Surrogate-model predictions

ML-predicted HSE06 run on 3C-SiC [F-43m], complex of gold substituting for silicon and nitrogen in place of one carbon atom finished: binding energy (positive if they attract) (Au_Si(-1) + N_C(+1) → Au_Si–N_C(0)) = 1.4 eV
estimated HSE06 run on α-Al2O3 [R-3c], Be on the Al sublattice next to a single Fe atom replacing Al (remark: shallow levels aren't counted) finished: (+1/0) level measured from the valence band maximum = 1.04 eV
surrogate HSE06 run on monoclinic HfO2, V_Hf defect next to Al at a site normally held by Hf (remark: shallow levels aren't counted) finished: -3/-5 ionization level above the VBM = 2.46 eV
estimated HSE06 run on hafnon, HfSiO4, S occupying one O site and substitutional Ba on the Si site on neighbouring sites (remark: shallow levels aren't counted) finished: +2/0 ionization level above the VBM = 2.3 eV
ML-predicted HSE06 run on silicon, Zn-on-Si substitution adjacent to interstitial Na finished: equilibrium binding energy at the valence band's top = 0.43 eV
ML-predicted HSE06 run on α-quartz SiO2, Al_Si-K_Si complex (remark: shallow levels aren't counted) finished: ε(-2/-3) above the valence band maximum = 4.27 eV
ML-predicted HSE06 run on β-Ga2O3, Be on Ga's site next to interstitial C finished: binding energy when E_F lies at mid-gap = 2.04 eV
ML-predicted HSE06 run on monoclinic ZrO2, Y at a site normally held by Zr with Se at a site normally held by O as its nearest neighbour finished: reaction energy gain for Se_O(+2) + Y_Zr(-1) → Se_O–Y_Zr(+1) = 0.64 eV
ML-estimated HSE06 run on GaN, Ni on Ga moving with a neighbouring V_Ga carrying total charge -3, wurtzite finished: migration enthalpy = 2.09 eV
ML-estimated r2SCAN run on C [Fd-3m], interstitially diffusing Ag carrying total charge +1, diamond-cubic finished: long-range migration barrier = 2.51 eV
ML-estimated HSE06 run on alpha-quartz GeO2 [P3121], Li_i interstitial beside a Li_i interstitial finished: pair binding energy at total charge 0 = 1.91 eV